Compound & Symmetry & System & Theory & Remark & Result \\
\hline
amorphous 43.8SnO2-18.3Nb2O5-23.7HfO2-14.2TiO2 (mol%) & - & - & ML-r2SCAN with HSE06's shift & a learned potential made the glass; this method failed a lab check & predicted Tauc gap 3.99 eV \\
Pd3Al2(103) surface & Pnma & - & ML-RPBE & - & surface energy 1.25 J/m2 \\
amorphous 47.5Al2O3-36.1SiO2-16.4La2O3 (mol%) & - & - & ML-r2SCAN meta-GGA & a learned potential made the glass & formation energy -3.23 eV/atom \\
MoSe2 monolayer–amorphous Y0.6Si0.4O1.7 interface & - & - & ML-r2SCAN with hybrid band edges & a learned potential made the glass; this method failed a lab check & electron barrier 2.69 eV \\
K2ZnV2O7(101) surface & P-421m & - & ML-r2SCAN+U & - & surface energy 0.44 J/m2 \\
Mn3Ti3Sn2O16 & Cm & - & ML-r2SCAN+U & - & mean electron effective mass 4.1 m_e \\
Ca3SbBr3 & Pm-3m & temp. 300 K & ML-r2SCAN+rVV10 & - & isotopically pure lattice thermal conductivity 2.28 W/(m K) \\
Ba3Ir4B4 & I4/mmm & - & ML-r2SCAN+rVV10 & - & bulk modulus 63 GPa \\
ZnHfN2 & Cmm2 & (010) surface & ML-r2SCAN meta-GGA & - & surface energy 1.58 J/m2 \\
NaAgMoO4(001) surface & Imma & - & ML-r2SCAN meta-GGA & - & ionization energy 6.13 eV \\
Bi2SeTe2 & R-3m & - & ML-r2SCAN+D4 & - & shear modulus 16.7 GPa \\
amorphous Sn0.8Ga0.2O1.9 on 4H-SiC & - & - & ML-r2SCAN with hybrid band edges & a learned potential made the glass; this method failed a lab check & electron barrier -1.85 eV \\
Au in Ti at 900 K & - & - & ML-r2SCAN meta-GGA & - & free energy of segregation to grain boundaries -0.33 eV \\
Ta3Mn2Ru(100) surface & P4/mmm & - & ML-RPBE & - & adsorption energy of OH by RPBE -1.69 eV \\
Sn13Rh3(111) surface & Amm2 & - & ML-RPBE & - & adsorption energy of N by RPBE 1.02 eV \\
amorphous Al93Fe7 oxynitride with 20% N & - & - & ML-r2SCAN+rVV10 & a learned potential made the glass & density 3.27 g/cm³ \\
In2MgPtS6(010) surface & P21/c & from the bulk band edges & ML-r2SCAN meta-GGA & - & ionization energy 6.54 eV \\
SrTe (100) grown on InP (100) & - & - & ML-r2SCAN+rVV10 with HSE06 band edges & - & valence offset (film less substrate) -0.29 eV \\
Mn & I-43m & dilute-limit Al incorporation & ML-r2SCAN meta-GGA & - & heat of solution from its element -0.81 eV \\
amorphous SiO2/Mg3W interface & - & - & ML-r2SCAN meta-GGA & a learned potential made the glass; this method failed a lab check & effective work function 3.35 eV \\
AlZrF7 & P21 & - & ML-r2SCAN meta-GGA & - & static dielectric constant 7.3 \\
Ca2CrAsO6 & P21/m & - & ML-r2SCAN meta-GGA & - & predicted band gap 1.49 eV \\
ScLaSe3 & P21/m & - & ML-r2SCAN+D4 & - & mean lattice thermal conductivity with one isotope of each element at 300 K by the Boltzmann equation in r2SCAN 1.97 W/(m K) \\
Cu(111) on BaWO4(001) (scheelite structure) & - & - & ML-r2SCAN+rVV10 & this method failed a lab check & work of separation 0.56 J/m² \\